Properties predicted by machine learning (not simulated directly).

Task: estimate the ML-r2SCAN meta-GGA result for the (102) surface plane of RaAuSi in #14.
Answer: surface energy 0.6 J/m²